Calculated results with some random noise added

Q: What does approximate HSE06 give for As at a site normally held by Si directly beside As on the Si sublattice in α-quartz SiO2 (remark: the host may rearrange around As_Si–As_Si(-2))?
A: The complex binding energy, As_Si(-1) + As_Si(-1) → As_Si–As_Si(-2) is 0.37 eV.